Estimated by a model fitted to DFT

Within ML-predicted r2SCAN+rVV10, a film of Ni (111) on IrO<sub>2</sub> (100) (remark: this method has passed no lab check, and failed one on pairs that react) is found to have a work of separation (WoS) of 3.1 J m-2.
K(110) on C(110) (diamond structure) was studied in ML-predicted r2SCAN+rVV10 (remark: this method failed its lab check), where its work of separation (WoS) equals 1.3 J m-2.